{"formula": "AlAsZn2", "sg": "P4/mmm", "xc": "ML-r²SCAN", "ε_1 at 633 nm": -0.1}
{"formula": "In(101) on CaCO3(10−14) (calcite structure)", "xc": "ML-r²SCAN+rVV10", "interfacial distance [Å]": 2.73}
{"formula": "F7SrTa", "sg": "Pa-3", "case": "T/K = 300", "xc": "ML-r²SCAN", "phonon thermal conductivity for a grain size of 100 nm [W m-1 K-1]": 1.00}
{"formula": "Al7Ga4Pr5", "sg": "Pbcm", "xc": "ML-r²SCAN", "unscreened plasma energy of the conduction electrons [eV]": 1.93}
{"formula": "TiO2(112) (I4_1/amd)/cubic SiC2N4(111) interface", "xc": "ML-r²SCAN+rVV10", "minimum interfacial distance [Å]": 1.65}
{"formula": "(SiO₂)₀.₆₉₉(P₂O₅)₀.₁₁₄(Y₂O₃)₀.₀₉(TeO₂)₀.₀₉₆ glass", "xc": "ML-r²SCAN+rVV10", "remark": "a learned potential made the glass", "bond length averaged over all bonds [Å]": 1.773}
{"formula": "O4RbRe", "sg": "Cmc2_1", "xc": "ML-PBE0", "predicted minimum direct band gap [eV]": 6.19}
{"formula": "Dy3ErPt4O14", "sg": "Fd-3m", "xc": "ML-r²SCAN", "crystal density [g cm⁻³]": 10.5}